According to ML-r²SCAN+rVV10, Cu(001) on Sr-ended SrHfO3(101) (orthorhombic perovskite structure) (remark: this method failed a lab check) has a separation work of 1.09 J m-2. At the ML-r²SCAN+rVV10 level, lead(111) deposited on tungsten trioxide (−101) (monoclinic tungsten trioxide structure) (remark: this method failed a lab check) shows a separation work of 0.51 J m-2. At the ML-r²SCAN+rVV10 level, nickel(111) deposited on BaO-terminated barium stannate (001) (cubic perovskite structure) (remark: this method failed a lab check) shows a separation work of 0.88 J m-2. According to ML-r²SCAN+rVV10, chromium(110) deposited on CoO-terminated PtCoO2(01−11) (delafossite structure) (remark: this method failed a lab check) has a separation work of 3.75 J m-2. At the ML-r²SCAN+rVV10 level, titanium nitride (001) deposited on tin dioxide (110) (rutile structure) (remark: this method failed a lab check) shows a separation work of 1.74 J m-2. According to ML-r²SCAN+rVV10, sodium(110) deposited on Ti-terminated Ti2AlN(0001) (211 MAX structure) (remark: this method failed a lab check) has a separation work of 1.49 J m-2. According to ML-r²SCAN+rVV10, platinum(001) deposited on ditungsten carbide (101) (ζ-Fe2N structure) (remark: this method failed a lab check) has a separation work of 4.72 J m-2. According to ML-r²SCAN+rVV10, Cu3Au(111) deposited on B-terminated vanadium diboride (0001) (aluminium diboride structure) (remark: this method failed a lab check) has a separation work of 3.11 J m-2. According to ML-r²SCAN+rVV10, aluminum(001) deposited on Al-terminated aluminum diboride (0001) (aluminium diboride structure) (remark: this method failed a lab check) has a separation work of 2.04 J m-2. At the ML-r²SCAN+rVV10 level, lanthanum(111) deposited on yttrium orthosilicate (001) (X2 oxyorthosilicate structure) (remark: this method failed a lab check) shows a separation work of 1.37 J m-2. According to ML-r²SCAN+rVV10, tungsten(110) deposited on gallium oxide (010) (β-gallia structure) (remark: this method failed a lab check) has a separation work of 3.05 J m-2. According to ML-r²SCAN+rVV10, In(101) on V-ended V3Si(111) (A15 structure) (remark: this method failed a lab check) has a separation work of 2.57 J m-2. According to ML-r²SCAN+rVV10, molybdenum(110) deposited on Ta-terminated tantalum nitride (10−11) (tungsten carbide structure) (remark: this method failed a lab check) has a separation work of 4.74 J m-2. According to ML-r²SCAN+rVV10, rhodium(111) deposited on vanadium carbide (001) (rock salt structure) (remark: this method failed a lab check) has a separation work of 3.55 J m-2. At the ML-r²SCAN+rVV10 level, osmium(0001) deposited on tungsten monoboride (110) (α-MoB structure) (remark: this method failed a lab check) shows a separation work of 4.79 J m-2. At the ML-r²SCAN+rVV10 level, rhenium(0001) deposited on molybdenum diboride (01−12) (rhombohedral molybdenum diboride structure) (remark: this method failed a lab check) shows a separation work of 4.33 J m-2.